Values estimated by a neural network for real and hypothetical materials.

* LuAl3C3 [P63/mmc, No. 194]: ML-HSE06 high-frequency dielectric constant ε∞ 9